Predictions of a model fitted to DFT

Calculations on a neutral oxygen vacancy in Mg$_2$GeO$_4$ (magnesium orthogermanate) (#62) (O-rich) with ML-HSE06 yield a formation energy of 4.13 eV.
With ML-r²SCAN, we obtain for YZrB4 (P6/mmm) an estimated VBM–CBM gap of 0.00 eV.
Calculations on Zr$_3$Pt (#223) with ML-r²SCAN+rVV10 yield an enthalpy of formation of -0.61 eV/atom.
With ML-r²SCAN, we obtain for SiO$_2$/HfO$_2$ (amorphous, oxide dipole layer with Li/Sr = 50/50) (remark: a learned potential made the glass; this method failed a lab check; the HfO2 is largely crystalline) a ΔV$_{th}$ of -1.048 V.